Surrogate-model predictions

According to ML-estimated r²SCAN+rVV10, a Cu$_3$Au(100)/Si(100) junction (remark: this method failed a lab check: work of separation) has a work of separation of 3.84 J/m².
At the ML-estimated r²SCAN+rVV10 level, a Hf$_2$S(10$\bar{1}$2)/ZnSiO$_3$(110) junction (remark: this method failed a lab check: work of separation) shows a work of separation of 2.32 J/m².
At the ML-estimated r²SCAN+rVV10 level, a NbO(100)/K$_2$Te(111) junction (remark: this method failed a lab check: work of separation) shows a work of separation of 0.46 J/m².
According to ML-estimated r²SCAN+rVV10, a HfH$_2$(101)/Hf$_2$Te(100) junction has a work of separation of 1.67 J/m².
At the ML-estimated r²SCAN+rVV10 level, I4/mmm TaNi2(110) on Fd-3m YRh2(100) shows a work of separation of 3.82 J/m².
At the ML-estimated r²SCAN+rVV10 level, a ZrS$_2$(0001)/GeSb$_2$Te$_4$(0001) junction shows a work of separation of 0.27 J/m².
According to ML-estimated r²SCAN+rVV10, a KDyS$_2$(0001)/YF$_3$(101) junction has a work of separation of 0.44 J/m².
According to ML-estimated r²SCAN+rVV10, a Pd$_3$S(110)/LuIr$_2$(111) junction has a work of separation of 3.81 J/m².
According to ML-estimated r²SCAN+rVV10, Pt3Sn(111) on HfO2(210) (polar orthorhombic hafnia structure) (remark: this method failed a lab check: a work of adhesion's change between two substrates) has a work of separation of 1.25 J/m².
According to ML-estimated r²SCAN+rVV10, P21/m HfSe3(001) on P63mc GaN(11-20) has a work of separation of 0.38 J/m².
At the ML-estimated r²SCAN+rVV10 level, a LaPd$_3$(110)/ZnAl$_2$S$_4$(110) junction (remark: this method failed a lab check: work of separation) shows a work of separation of 1.6 J/m².
At the ML-estimated r²SCAN+rVV10 level, a Ta$_2$C(10$\bar{1}$0)/Zr$_5$Si$_3$(10$\bar{1}$1) junction shows a work of separation of 4.46 J/m².